ML estimates for known or invented materials (not simulated directly)

Compound  Symmetry  Case  Functional  Remark  Result
Nb3Fe  Pm-3n  Fe_Nb–Nb_Fe double antisite, charge: 0  ML-r2SCAN  -  ΔE for site exchange of a nearby atom pair 0.61 eV
RbCeF4  Pnma  -  ML-r²SCAN+U  -  hole effective mass 48 m0
amorphous Nb73Al27 oxide  -  -  ML-r²SCAN with HSE06's shift  a learned potential made the glass; this method failed a lab check  predicted E_Tauc 4.27 eV
BaTi gate on amorphous SiO2  -  -  ML-r2SCAN  a learned potential made the glass; this method failed a lab check  metal gate effective work function 2.79 eV
junction between Ba0.5Sr0.5TiO3 and AgNbO3, (001) orientation, at the in-plane lattice constant of SrTiO3  -  -  an ML model of a dielectric-dependent hybrid+SOC  this method failed a lab check  VBO (first layer − the second layer) -0.56 eV
Li2ZnS2  Ibam  neutral V_Zn center, Zn-rich limit  ML-r2SCAN  -  energy of formation 3.55 eV
TaC (001)–Pt (111) interface  -  -  ML-r²SCAN+rVV10  this method failed a lab check  reversible work per unit area to separate the interface into two free surfaces 3.51 J m-2
CoPdIn2  P4/mmm  -  ML-r2SCAN  -  predicted energy band gap 0.00 eV
Rh2Sn on 6H-SiC(0001)  -  -  ML-r²SCAN with HSE06 band edges  this method failed a lab check  n-type SBH 1.19 eV
monolayer SnSe2 on TaN(110)  -  -  ML-r²SCAN+rVV10  -  unrelaxed separation energy per unit area 5.54 J m-2
Cs2TcIBr5  I4mm  -  ML-r2SCAN  -  r2SCAN high-frequency relative permittivity 3.91
Ni2BiSe  P-6m2  (10-11) surface  ML-r²SCAN+rVV10  -  surface formation energy 0.79 J m-2
bilayer Zr5P2S4  -  -  ML-r²SCAN+rVV10  this method failed a lab check  energy per unit area required to separate the layers 0.374 J m-2
YGa5 (10-13)  P6/mmm  -  ML-PBEsol  -  work function φ 4.14 eV
Nb2Mg3Pd (10-10)  P63/mmc  -  ML-r2SCAN  -  work function φ 3.67 eV
In7AlAs8  P3m1  -  ML-HSE06  -  predicted energy band gap 0.68 eV
LiLaYTaO6  Pc  -  ML-r2SCAN  -  G 61 GPa
Zn3InAlO6  R3m  -  ML-HSE06  -  clamped-ion dielectric permittivity ε(∞) 3.59
amorphous SrTiO3/Ga2AsSb stack  -  -  ML-r²SCAN with hybrid band edges  a learned potential made the glass; this method failed a lab check  CBO (insulator − the semiconductor) 2.18 eV
SrHfO3 (010) [Pnma] on a Ba3In2O6 (001) [I4/mmm] substrate  -  -  ML-r²SCAN+rVV10 with HSE06 band edges  -  VBO (film − the substrate) -0.66 eV
Sb2O2(SeO3)  Aem2  Sb_Se–Se_Sb double antisite, charge: 0  ML-r²SCAN+rVV10  -  ΔE for site exchange of a nearby atom pair 1.38 eV
Sr3Ga4Co8Re3W  Cmcm  -  ML-r²SCAN, quasi-harmonic to first order  -  mean linear thermal expansion coefficient at 300 K from r2SCAN 10.0 ×10⁻⁶ K⁻¹
Al0.625Ga0.375As/In0.25Ga0.75As0.5625P0.4375 on In0.1875Al0.8125P(001)  -  -  ML-HSE06+SOC  this method failed a lab check  VBO (first layer − the second layer) -0.20 eV
SrAu2O4 (211)  I41/a  from the bulk band edges  ML-r2SCAN  -  ionisation energy 6.04 eV
Na2ScW2N6  I4/mmm  -  ML-r2SCAN  -  G 47.0 GPa
In0.4375Al0.5625Sb/In0.875Al0.125P on InP(001)  -  -  ML-HSE06+SOC  this method failed a lab check  CBO (second layer − the first layer) -0.36 eV
Li solute in Ag at 700 K  -  -  ML-r2SCAN  -  free energy of grain boundary segregation -0.09 eV
BiSn3Se2 (110)  I4/mmm  -  ML-r2SCAN  -  work function φ 4.18 eV
Ag2ZnGeS4  I-4  Al_Zn center, Δμ at the growth limit of lowest defect ΔH_f  ML-r²SCAN with HSE06 band edges  further charges may be stable  formation energy with the Fermi level at midgap 0.23 eV
Al3Cu2Ni4B3Se12  I-4  -  ML-r²SCAN+rVV10  -  effective mass of electrons 2.54 m0
BiInO3/SrTiO3 on K0.5Ag0.5Ta0.75Sb0.25O3(001)  -  -  an ML model of a dielectric-dependent hybrid+SOC  this method failed a lab check  VBO (first layer − the second layer) 0.50 eV
amorphous Ti45Te34Ge21 oxide  -  -  ML-r²SCAN+rVV10  a learned potential made the glass  density 4.53 g/cm^3